A fitted model's guesses for known or invented materials (not first-principles results).

ML-HSE06+SOC predicts that the Ga$_{0.6875}$Al$_{0.3125}$P–GaP heterointerface, (110) orientation, at the in-plane lattice constant of Ge (remark: this method failed a lab check) has a conduction-band edge of GaP above that of Al$_{0.3125}$Ga$_{0.6875}$P of 0.02 eV. ML-HSE06+SOC predicts that the CdS–Ga$_{0.1875}$Al$_{0.8125}$As heterointerface, (110) orientation, at the in-plane lattice constant of GaAs (remark: this method failed a lab check) has a conduction-band edge of Al$_{0.8125}$Ga$_{0.1875}$As above that of CdS of 0.94 eV. ML-HSE06+SOC predicts that AlAs0.75Sb0.25/Zn0.5Mg0.5Se on InP(001) (remark: this method failed a lab check) has a conduction-band edge of Zn$_{0.5}$Mg$_{0.5}$Se above that of AlAs$_{0.75}$Sb$_{0.25}$ of -0.10 eV. ML-HSE06+SOC predicts that the Ga$_{0.9375}$In$_{0.0625}$N–Ga$_{0.875}$In$_{0.125}$N heterointerface, (0001) orientation, at the in-plane lattice constant of Al$_{0.375}$Ga$_{0.625}$N (remark: this method failed a lab check) has a conduction-band edge of In$_{0.125}$Ga$_{0.875}$N above that of In$_{0.0625}$Ga$_{0.9375}$N of -0.19 eV. ML-HSE06+SOC gives Al0.875Ga0.125Sb/In0.4375Ga0.5625Sb on GaSb(001) (remark: this method failed a lab check) a conduction-band edge of In$_{0.4375}$Ga$_{0.5625}$Sb above that of Al$_{0.875}$Ga$_{0.125}$Sb of -0.56 eV. ML-HSE06+SOC predicts that Hg0.6875Cd0.3125Te/CdS0.125Te0.875 on CdTe(110) (remark: this method failed a lab check) has a conduction-band edge of CdS$_{0.125}$Te$_{0.875}$ above that of Hg$_{0.6875}$Cd$_{0.3125}$Te of 0.61 eV. ML-HSE06+SOC predicts that the Cd$_{0.625}$Zn$_{0.375}$Se–InP heterointerface, (001) orientation, at the in-plane lattice constant of InP (remark: this method failed a lab check) has a conduction-band edge of InP above that of Zn$_{0.375}$Cd$_{0.625}$Se of 0.12 eV. ML-HSE06+SOC predicts that the Al$_{0.4375}$In$_{0.5625}$As–GaAs heterointerface, (001) orientation, at the in-plane lattice constant of GaAs (remark: this method failed a lab check) has a conduction-band edge of GaAs above that of In$_{0.5625}$Al$_{0.4375}$As of -0.03 eV.